Estimates for ideal, clean interfaces

Crystal & Method & Remark & Interface separation energy [J m⁻²] \\
\hline
P-6m2 TaN(11-20) deposited on Pmmn TaNi3(100) & ML-r2SCAN+rVV10 & - & 4.68 \\
P6/mmm ThNi2(0001) deposited on R3m InSe(0001) & ML-r2SCAN+rVV10 & this method failed a lab check: work of separation & 2.05 \\
I-42d CdGeAs2(100) deposited on P3121 Te(10-10) & ML-r2SCAN+rVV10 & - & 0.64 \\
P63/mmc Tc(10-11) on P6/mmm MgB2(0001) & ML-r2SCAN+rVV10 & - & 6.02 \\